Machine-learning estimates, not calculations

surrogate r²SCAN+rVV10 run on Cmcm HfGe2(021) on Im-3m Nb(110) finished: separation work = 3.38 J/m²
surrogate r²SCAN+rVV10 run on cubic LaNi2(111)/monoclinic Ta6S(001) finished: separation work = 3.57 J/m²
surrogate r²SCAN+rVV10 run on hexagonal PbI2(0001) [4H polytype]/tetragonal CuInS2(110) finished: separation work = 0.23 J/m²
surrogate r²SCAN+rVV10 run on P63/mmc Cd(0001) on Fm-3m PtSn2(111) finished: separation work = 1 J/m²